Learned estimates of DFT results for materials that may not exist (not first-principles results)

CaSnO3–Ca0.5Pb0.5ZrO3 heterointerface, strained to BaHf0.75Ge0.25O3 (001) by an ML model of a dielectric-dependent hybrid + spin-orbit coupling (remark: this method failed a lab check) → valence band lineup (CaSnO3 measured from Ca0.5Pb0.5ZrO3) -1.62 eV
NaTaO3/LaScO3 on BaHf0.25Sn0.75O3(001) by an ML model of a dielectric-dependent hybrid + spin-orbit coupling (remark: this method failed a lab check) → valence band lineup (NaTaO3 measured from LaScO3) 0.11 eV
AgTaO3–K0.5Ag0.5NbO3 heterointerface, strained to GdScO3 (001) by an ML model of a dielectric-dependent hybrid + spin-orbit coupling (remark: this method failed a lab check) → valence band lineup (AgTaO3 measured from K0.5Ag0.5NbO3) 0.16 eV
CaTiO3/LaGaO3 on SrTiO3(001) by an ML model of a dielectric-dependent hybrid + spin-orbit coupling (remark: this method failed a lab check) → valence band lineup (CaTiO3 measured from LaGaO3) 0.19 eV
NaTa0.5Sb0.5O3–Ca0.5Pb0.5Sn0.5Ti0.5O3 heterointerface, strained to NdScO3 (001) by an ML model of a dielectric-dependent hybrid + spin-orbit coupling (remark: this method failed a lab check) → valence band lineup (NaTa0.5Sb0.5O3 measured from Ca0.5Pb0.5Sn0.5Ti0.5O3) -1.41 eV
SrZr0.5Hf0.5O3–SrTi0.75Ge0.25O3 heterointerface, strained to BaTiO3 (001) by an ML model of a dielectric-dependent hybrid + spin-orbit coupling (remark: this method failed a lab check) → valence band lineup (SrZr0.5Hf0.5O3 measured from SrTi0.75Ge0.25O3) -0.76 eV
La0.5Bi0.5Al0.75Sc0.25O3–SrZrO3 heterointerface, strained to CaZr0.5Ge0.5O3 (001) by an ML model of a dielectric-dependent hybrid + spin-orbit coupling (remark: this method failed a lab check) → valence band lineup (La0.5Bi0.5Al0.75Sc0.25O3 measured from SrZrO3) 0.70 eV
BaZrO3–KTaO3 heterointerface, strained to PbSnO3 (001) by an ML model of a dielectric-dependent hybrid + spin-orbit coupling (remark: this method failed a lab check) → valence band lineup (BaZrO3 measured from KTaO3) -0.35 eV
β-Ga2O3–β-Al1.25Ga0.75O3 heterointerface, strained to β-Al0.75In0.25GaO3 (010) by an ML model of a dielectric-dependent hybrid + spin-orbit coupling (remark: this method failed a lab check) → valence band lineup (β-Ga2O3 measured from β-Al1.25Ga0.75O3) 0.07 eV
KTa0.75Nb0.25O3–LaAl0.5Lu0.5O3 heterointerface, strained to SrTiO3 (001) by an ML model of a dielectric-dependent hybrid + spin-orbit coupling (remark: this method failed a lab check) → valence band lineup (KTa0.75Nb0.25O3 measured from LaAl0.5Lu0.5O3) -0.38 eV
β-Ga2Te3–β-Al1.25In0.5Ga0.25O3 heterointerface, strained to β-In0.25Ga1.75O3 (010) by an ML model of a dielectric-dependent hybrid + spin-orbit coupling (remark: this method failed a lab check) → valence band lineup (β-Ga2Te3 measured from β-Al1.25In0.5Ga0.25O3) 0.55 eV
K0.5Ag0.5NbO3–Ba0.5Ca0.5Sn0.75Ti0.25O3 heterointerface, strained to LaAlO3 (001) by an ML model of a dielectric-dependent hybrid + spin-orbit coupling (remark: this method failed a lab check) → valence band lineup (K0.5Ag0.5NbO3 measured from Ba0.5Ca0.5Sn0.75Ti0.25O3) 1.10 eV
β-Al0.5Ga1.5O3–β-Al0.75In0.25GaO3 heterointerface, strained to β-Al1.25Ga0.75O3 (001) by an ML model of a dielectric-dependent hybrid + spin-orbit coupling (remark: this method failed a lab check) → valence band lineup (β-Al0.5Ga1.5O3 measured from β-Al0.75In0.25GaO3) -0.02 eV
Y0.5Bi0.5ScO3–La0.5Y0.5ScO3 heterointerface, strained to BaHf0.5Sn0.5O3 (001) by an ML model of a dielectric-dependent hybrid + spin-orbit coupling (remark: this method failed a lab check) → valence band lineup (Y0.5Bi0.5ScO3 measured from La0.5Y0.5ScO3) 0.66 eV
BaSnO3/Ba0.5Sr0.5TiO3 on CaHfO3(001) by an ML model of a dielectric-dependent hybrid + spin-orbit coupling (remark: this method failed a lab check) → valence band lineup (BaSnO3 measured from Ba0.5Sr0.5TiO3) -0.95 eV
CaHfO3–CaSnO3 heterointerface, strained to Ba0.5Pb0.5TiO3 (001) by an ML model of a dielectric-dependent hybrid + spin-orbit coupling (remark: this method failed a lab check) → valence band lineup (CaHfO3 measured from CaSnO3) 0.40 eV
Y0.5Bi0.5GaO3–K0.5Na0.5NbO3 heterointerface, strained to SrTiO3 (001) by an ML model of a dielectric-dependent hybrid + spin-orbit coupling (remark: this method failed a lab check) → valence band lineup (Y0.5Bi0.5GaO3 measured from K0.5Na0.5NbO3) 0.89 eV
LaAl0.25Y0.75O3/LaSc0.25In0.75O3 on NaSbO3(001) by an ML model of a dielectric-dependent hybrid + spin-orbit coupling (remark: this method failed a lab check) → valence band lineup (LaAl0.25Y0.75O3 measured from LaSc0.25In0.75O3) -0.12 eV
PbHf0.25Sn0.75O3/LaScO3 on PbZrO3(001) by an ML model of a dielectric-dependent hybrid + spin-orbit coupling (remark: this method failed a lab check) → valence band lineup (PbHf0.25Sn0.75O3 measured from LaScO3) 0.56 eV
NaSbO3–SrGeO3 heterointerface, strained to SrTiO3 (001) by an ML model of a dielectric-dependent hybrid + spin-orbit coupling (remark: this method failed a lab check) → valence band lineup (NaSbO3 measured from SrGeO3) -0.93 eV
AgNbO3–SrZr0.75Hf0.25O3 heterointerface, strained to Ca0.5Pb0.5HfO3 (001) by an ML model of a dielectric-dependent hybrid + spin-orbit coupling (remark: this method failed a lab check) → valence band lineup (AgNbO3 measured from SrZr0.75Hf0.25O3) 1.27 eV
β-Al1.25In0.5Ga0.25O3–β-Al0.25In0.25Ga1.5O3 heterointerface, strained to β-Ga2O3 (−201) by an ML model of a dielectric-dependent hybrid + spin-orbit coupling (remark: this method failed a lab check) → valence band lineup (β-Al1.25In0.5Ga0.25O3 measured from β-Al0.25In0.25Ga1.5O3) -0.03 eV
Ca0.5Pb0.5ZrO3/KTaO3 on SrTiO3(001) by an ML model of a dielectric-dependent hybrid + spin-orbit coupling (remark: this method failed a lab check) → valence band lineup (Ca0.5Pb0.5ZrO3 measured from KTaO3) 1.34 eV
K0.5Na0.5Ta0.75Sb0.25O3/YInO3 on SrTiO3(001) by an ML model of a dielectric-dependent hybrid + spin-orbit coupling (remark: this method failed a lab check) → valence band lineup (K0.5Na0.5Ta0.75Sb0.25O3 measured from YInO3) -0.66 eV
Ca0.5Pb0.5TiO3–KTaO3 heterointerface, strained to LSAT (001) by an ML model of a dielectric-dependent hybrid + spin-orbit coupling (remark: this method failed a lab check) → valence band lineup (Ca0.5Pb0.5TiO3 measured from KTaO3) 1.66 eV
NaSbO3–KTa0.75Nb0.25O3 heterointerface, strained to NdGaO3 (001) by an ML model of a dielectric-dependent hybrid + spin-orbit coupling (remark: this method failed a lab check) → valence band lineup (NaSbO3 measured from KTa0.75Nb0.25O3) -0.70 eV
SrSnO3–AgSbO3 heterointerface, strained to K0.5Ag0.5TaO3 (001) by an ML model of a dielectric-dependent hybrid + spin-orbit coupling (remark: this method failed a lab check) → valence band lineup (SrSnO3 measured from AgSbO3) -1.29 eV
β-Al0.5Ga1.5O3–β-Al1.5In0.5O3 heterointerface, strained to β-AlGaO3 (001) by an ML model of a dielectric-dependent hybrid + spin-orbit coupling (remark: this method failed a lab check) → valence band lineup (β-Al0.5Ga1.5O3 measured from β-Al1.5In0.5O3) 0.18 eV
CaSnO3–La0.5Y0.5ScO3 heterointerface, strained to Y0.5Bi0.5GaO3 (001) by an ML model of a dielectric-dependent hybrid + spin-orbit coupling (remark: this method failed a lab check) → valence band lineup (CaSnO3 measured from La0.5Y0.5ScO3) -0.96 eV
BaTi0.5Ge0.5O3–LaSc0.75Y0.25O3 heterointerface, strained to PbZr0.5Ti0.5O3 (001) by an ML model of a dielectric-dependent hybrid + spin-orbit coupling (remark: this method failed a lab check) → valence band lineup (BaTi0.5Ge0.5O3 measured from LaSc0.75Y0.25O3) 0.13 eV
Y0.5Bi0.5ScO3–PbHfO3 heterointerface, strained to SrTiO3 (001) by an ML model of a dielectric-dependent hybrid + spin-orbit coupling (remark: this method failed a lab check) → valence band lineup (Y0.5Bi0.5ScO3 measured from PbHfO3) 0.22 eV
β-In0.5Ga1.5O3–β-Al0.25In0.25Ga1.5O3 heterointerface, strained to β-In0.25Ga1.75O3 (001) by an ML model of a dielectric-dependent hybrid + spin-orbit coupling (remark: this method failed a lab check) → valence band lineup (β-In0.5Ga1.5O3 measured from β-Al0.25In0.25Ga1.5O3) 0.04 eV